Calculated results with some random noise added

monoclinic HfO2 (space group P21/c), Ba_Hf-H_i complex by approximate HSE06 => E(-1/-3) − E_VBM 4.5 eV